orthorhombic Ti6AlSi10 [#71] / ML-r²SCAN / bulk modulus: 146 GPa
cubic Rb2SiI6 [#225] / ML-r2SCAN+rVV10 / bulk modulus: 15 GPa
monoclinic Y2P4O13 [#15] / ML-r²SCAN / bulk modulus: 72 GPa
trigonal SnSb2Se3 [#164] / ML-r²SCAN / bulk modulus: 26 GPa
TlLuP2S6 [P-1] / ML-r²SCAN / bulk modulus: 24 GPa
hexagonal Sc3Se4 [#176] / ML-r²SCAN / bulk modulus: 51 GPa
tetragonal La2Ti3NTe2 [#139] / ML-r²SCAN / bulk modulus: 81 GPa
Ca2FeSe3 [Immm] / ML-r2SCAN+rVV10 / bulk modulus: 59 GPa
tetragonal LaNb2Ga2Ni2Ru2 [#115] / ML-r²SCAN / bulk modulus: 144 GPa
La2TaC2 [R-3m] / ML-r²SCAN / bulk modulus: 80 GPa
monoclinic Ba6Ca4Zn2Sb3Pb3 [#6] / ML-r²SCAN / bulk modulus: 29 GPa
Ca6Mg2Al12CuPt9 [R-3m] / ML-r²SCAN / bulk modulus: 97 GPa